About these data: all values are estimated by a machine-learned model of the named method and are neither calculated nor measured. Some random noise has been added.

Turning to the Ag_i defect attached to a cluster of one Be substituted next to a vacancy in Ge, the ML-estimated HSE06 attachment energy (one extra neutral interstitial joining a neutral cluster, positive if bound) amounts to 3.6 eV.
The ML-estimated HSE06 functional places the binding energy for the 1NN complex of Ni at a site normally held by Si with Pd at a site normally held by Si in Si (remark: all defects neutral) at 0.7 eV.
Result for a vacant site bordered by two Bi in substitutional positions in germanium after capturing the Au interstitial, ML-estimated HSE06 level, interstitial detachment energy (cost of moving the added interstitial far from the cluster, all species neutral): 2.71 eV.
When a single Al interstitial added to the dopant-decorated vacancy GaV in Ge (remark: all defects neutral) is treated with ML-estimated HSE06, the interstitial-to-cluster binding energy is 5.4 eV.
Note on a complex of H substituting for Si and an extra Cl atom between lattice sites at nearest-neighbour separation in Si: pair binding strength (energy by which the neutral pair lies below its separate neutral constituents) with ML-estimated HSE06 is 3.2 eV.
The table lists the ML-estimated HSE06 pair binding energy for interstitial W in the first coordination shell of the Pd_Ge substitutional defect in SiGe, ordered as zinc blende (the real alloy is random) (remark: all defects neutral) as 1.9 eV.
